Surrogate-model predictions

When a Ru(0001)/Mo2B(211) junction is calculated with ML-r2SCAN+rVV10, the interfacial work of separation is 5.45 J m-2.
When Fm-3m Rh(111) on P63/mcm Y5Si3(0001) is calculated with ML-r2SCAN+rVV10, the interfacial work of separation is 4.29 J m-2.
We ran ML-r2SCAN+rVV10 on an YB6(110)/HfS3(001) junction (remark: this method failed a lab check: work of separation) and found that its interfacial work of separation is 1.1 J m-2.
We ran ML-r2SCAN+rVV10 on a NbAs(001)/Rb2PtCl6(111) junction (remark: this method failed a lab check: work of separation) and found that its interfacial work of separation is 1.61 J m-2.
When a FePt(001)/WC(10-10) junction is calculated with ML-r2SCAN+rVV10, the interfacial work of separation is 4.85 J m-2.
When a TiRe(100)/V(100) junction is calculated with ML-r2SCAN+rVV10, the interfacial work of separation is 8.88 J m-2.
When Pm-3m ScPd3(111) on Fm-3m HgF2(100) is calculated with ML-r2SCAN+rVV10 (remark: this method failed a lab check: work of separation), the interfacial work of separation is 2.92 J m-2.
When a Pt2B(10-10)/Sc2C(0001) junction is calculated with ML-r2SCAN+rVV10, the interfacial work of separation is 4.35 J m-2.
When a Cu(100)/NbSb2(20-1) junction is calculated with ML-r2SCAN+rVV10, the interfacial work of separation is 2.15 J m-2.
We ran ML-r2SCAN+rVV10 on a SrHg(111)/Ni(100) junction and found that its interfacial work of separation is 2.45 J m-2.
We ran ML-r2SCAN+rVV10 on Fd-3m LaRu2(100) on Fm-3m CoSi2(110) and found that its interfacial work of separation is 3.71 J m-2.
When a MoSe2(0001)/SrSnO3(001) junction is calculated with ML-r2SCAN+rVV10, the interfacial work of separation is 0.41 J m-2.
We ran ML-r2SCAN+rVV10 on a Ni(111)/CoGa(110) junction and found that its interfacial work of separation is 3.93 J m-2.
When Pm-3m ZrRu(100) on P4/mmm CoPt(101) is calculated with ML-r2SCAN+rVV10, the interfacial work of separation is 4.83 J m-2.
When a hexagonal YSi2(10-10)/NbIr3(100) junction is calculated with ML-r2SCAN+rVV10, the interfacial work of separation is 6.34 J m-2.
We ran ML-r2SCAN+rVV10 on a t-ZrO2(100)/Si2N2O(110) junction and found that its interfacial work of separation is 2.5 J m-2.
When R-3 ZnPdF6(0001) on R-3c NaNO3(0001) is calculated with ML-r2SCAN+rVV10, the interfacial work of separation is 0.53 J m-2.
We ran ML-r2SCAN+rVV10 on a CuTe(001)/WN(10-10) junction and found that its interfacial work of separation is 0.49 J m-2.
When R-3m MoB2(01-12) on R-3m SrCN2(01-12) is calculated with ML-r2SCAN+rVV10 (remark: this method failed a lab check: work of separation), the interfacial work of separation is 1.17 J m-2.
When Fm-3m KCl(100) on C2/m ZnV2O6(001) is calculated with ML-r2SCAN+rVV10, the interfacial work of separation is 0.27 J m-2.
We ran ML-r2SCAN+rVV10 on Pm-3m BaNbO3(100) on P-3m1 Pr2O2S(0001) (remark: this method failed a lab check: work of separation) and found that its interfacial work of separation is 1.36 J m-2.
When Fm-3m LaH2(110) on Fm-3m HoN(100) is calculated with ML-r2SCAN+rVV10 (remark: this method failed a lab check: work of separation), the interfacial work of separation is 1.13 J m-2.
When a Hf3Te2(001)/PtSi(100) junction is calculated with ML-r2SCAN+rVV10, the interfacial work of separation is 0.56 J m-2.
We ran ML-r2SCAN+rVV10 on a LaRh2(111)/NaBiO3(0001) junction (remark: this method failed a lab check: work of separation) and found that its interfacial work of separation is 4.26 J m-2.